Surrogate-model predictions

Q: What does surrogate DFT-HSE06 give for a defect pair of a Sr-on-Ce substitution and a P-on-O substitution (SrCe–PO) in ceria (CeO2) (space group Fm-3m, No. 225)?
A: The binding energy of the complex ((P_O-Sr_Ce)••• from P_O••••• + Sr_Ce′′, energy released on pairing) is 2.08 eV.

Q: What does ML-estimated DFT-HSE06 give for a defect pair of antisite Zr on the O sublattice and a Se-on-O substitution (ZrO–SeO) in HfZrO4 (space group Pc, No. 7) (modeled as an ordered alloy)?
A: The binding energy of the complex ((Se_O-Zr_O)′′ from Se_O× + Zr_O′′, energy released on pairing) is 0.76 eV.

Q: What does ML-DFT-HSE06 give for a defect pair of an I-on-O substitution and a Ca-on-Hf substitution (IO–CaHf) in monoclinic HfO2?
A: The binding energy of the complex ((Ca_Hf-I_O)• from Ca_Hf× + I_O•, energy released on pairing) is 2.3 eV.

Q: What does surrogate DFT-HSE06 give for a defect pair of interstitial Na and interstitial Cr (Na_i–Cr_i) in wurtzite ZnO?
A: The binding energy of the complex ((Cr_i-Na_i)••• from Cr_i•• + Na_i•, energy released on pairing) is -0.77 eV.